Values estimated by a neural network for known or invented materials (not calculations).

formula & space group & system & theory & remark & result \\
\hline
YNbO$_{4}$ (001) & I4$_{1}$/a & - & ML-DFT-r2SCAN & - & ionization potential 7.58 eV \\
Rb$_{2}$YInI$_{6}$ & R3 & - & ML-r²SCAN+rVV10 & - & m$_{e}$* 1.61 m_e \\
O2 Pb1 Pt1 & Cmcm, no. 63 & - & ML-DFT-r2SCAN & - & ΔH$_{f}$ -0.84 eV atom⁻¹ \\
SiN$_{2}$ & Pa-3 & P-on-N substitution & ML-r²SCAN with HSE06 band edges & further charges may be stable & charge-state transition level (+1/0) referenced to the VBM 0.72 eV \\